## Mg3Zn3In4Ga4 (#225)
ML-r2SCAN meta-GGA results
formation enthalpy: 0.0 eV/atom

## Y2Ru4Ga3Si (#115)
ML-r2SCAN meta-GGA results
formation enthalpy: -0.6 eV/atom

## Sc2RuAl4C2 (#59)
ML-r2SCAN meta-GGA results
formation enthalpy: -0.5 eV/atom

## VP2Se6 (#66)
ML-r2SCAN+rVV10 results
formation enthalpy: -0.3 eV/atom